Machine-learning estimates, not calculations

Crystal; Space group; Case; Theory; Binding energy (positive if they attract) (Fermi level at mid-gap) [eV]
hafnium zirconate; Pc; C_{O}–K_{i} pair, compositionally ordered alloy; surrogate HSE06 hybrid DFT; -0.23